Ca1 Li2 O4 Ti1(101) [I-42m], from the bulk band edges; ML-hybrid DFT (HSE06); valence band maximum below the vacuum level 5.98 eV